ML estimates for known or invented materials (not calculations):

CaGaF5 in Immm, (010) surface, from the bulk band edges by ML-r2SCAN+U -> E_vac − E_VBM 9.70 eV